compound  symmetry  case  functional  remark  result
Eu₃RbCs₂Si₃Se₁₂  P-3  -  ML-r²SCAN+rVV10  without LO-TO splitting  maximum zone-center phonon frequency (no LO-TO splitting) 465 cm^-1
thortveitite-type Sc₂Si₂O₇ (110)–Al (111) interface  -  -  ML-r²SCAN+rVV10 with HSE06 band edges  -  Schottky barrier to the conduction band 1.36 eV
GaMn₂OW₂  P4/mmm  -  ML-r²SCAN  -  enthalpy of formation -0.41 eV atom⁻¹
Mg₂Sr₂As₃  C2/m  -  ML-HSE  -  predicted E_g 1.03 eV
Ti₅Si₂Hg₂B₄Os₄  P4/nmm  -  ML-r²SCAN  without LO-TO splitting  maximum zone-center phonon frequency (no LO-TO splitting) 737 cm^-1
GaAs/In₀.₃₇₅Al₀.₂₅Ga₀.₃₇₅As heterostructure, (001) orientation, at the in-plane lattice constant of InP  -  -  ML-HSE06 + spin-orbit coupling  this method failed a lab check  ΔE_v (GaAs relative to In₀.₃₇₅Al₀.₂₅Ga₀.₃₇₅As) 0.27 eV
BiAl₂Sb  I-42d  point defect Fe_Al, in the growth that favours it most  ML-r²SCAN+rVV10 with HSE06 band edges  further charges may be stable  E_form (E_F at midgap) 2.16 eV
Ag₀.₅K₀.₅TaO₃/KSb₀.₇₅Ta₀.₂₅O₃ heterostructure, (001) orientation, at the in-plane lattice constant of SrTiO₃  -  -  an ML model of a dielectric-dependent hybrid + spin-orbit coupling  this method failed a lab check  ΔE_v (K₀.₅Ag₀.₅TaO₃ relative to KTa₀.₂₅Sb₀.₇₅O₃) 0.86 eV
C2/m TaAs2(20-1) on R-3c Cr2O3(10-11)  -  -  ML-r²SCAN+rVV10 with HSE06 band edges  this method failed a lab check  Schottky barrier to the conduction band 1.90 eV
a-Si₁₈P₃₀Te₃₉Se₁₃ (at.%)  -  -  ML-r²SCAN+rVV10  a learned potential made the glass  density (d) 4.08 g/cm³
Ti₂TaHf₂N₄  P-3m1  -  ML-GGA-PBEsol  -  bulk modulus K 269 GPa
crystalline Ti3ZrC4 on amorphous HfO2  -  -  ML-r²SCAN  a learned potential made the glass; this method failed a lab check  effective workfunction Φ_eff 4.71 eV
a-Ge₆₂Si₉As₂₉ (at.%)  -  -  an ML model of a learned potential  -  mass per unit volume 4.73 g/cm³
a-TiO₂–Al₂O₃–SiO₂–Ta₂O₅ (44.9 mol% TiO₂, 15.4 mol% Al₂O₃, 26.9 mol% SiO₂, 12.8 mol% Ta₂O₅)  -  -  ML-r²SCAN  a learned potential made the glass  predicted gap with tail states 3.13 eV
Ta₃Ba₄O₁₀  R-3  -  ML-r²SCAN, from the Fermi surface  -  mean plasma frequency 3.10 eV
KLi2FeO3  Pnma  -  ML-r²SCAN+U  -  m_h* 7.0 m₀